Machine-learning estimates.

Task: estimate the ML-r2SCAN meta-GGA result for the (0 3 1) surface of Rb2Nb3CrBiO12 in P21, no. 4.
Answer: position of filled surface states above the valence band edge 0.38 eV

Q: What does ML-r2SCAN meta-GGA give for the (1 0 0) surface of CuHfF5 in C2/c, no. 15?
A: The position of filled surface states above the valence band edge is 0.19 eV.

Task: estimate the ML-r²SCAN+rVV10 result for the (101) surface of Rb2HgSnTe4 in I-42m.
Answer: position of filled surface states above the valence band edge 0.18 eV

Task: estimate the ML-r²SCAN+rVV10 result for the (101) surface of Sr2SnS4 in Pnma.
Answer: position of filled surface states above the valence band edge 0.7 eV